Estimates, from a fitted model

# ML-estimated formation energy [eV/atom]; ML-estimated volume per atom [Å³]; ML-estimated shear modulus [GPa]; ML-estimated Debye temperature [kelvin]
ReIr2 intermetallic | -0.21, 14.19, 233, 430
MnO4 | -0.9, 14.38, 9.4, 240
SN6 | 0.75, 14.63, 6.3, 220
OsSiO4 | -2.0, 10.31, 100, 520
NiMn2 intermetallic | -0.13, 12.71, 67, 410
KHoO2 | -3.1, 15.94, 56, 400
ZnNi2 intermetallic | -0.19, 11.72, 65, 390
Fe1.49Ge1.51O4 | -1.7, 11.58, 49.1, 440
Ca2NiSO6 (I4/m, tetragonal) | -2.4, 11.49, 49.5, 490
Br2O5 | 0.03, 15.94, 11.4, 220
GeH4Te2O10 | -1.2, 10.29, 37.4, 410
Rh2Cu | 0.04, 13.25, 90, 410
C2MnO3 | -1.4, 11.76, 26.5, 410
K6Gd3Sb5 (potassium gadolinium antimonide) | -0.8, 36.5, 12.5, 170
Fe2SnCl6O | -1.2, 22.6, 11.2, 200
Rb5CuAu3Cl16 (rubidium copper gold chloride) | -1.2, 28.8, 6.0, 140